The reference value for the ML-estimated high-frequency permittivity of CuPb2Cl2O2 is 4.9.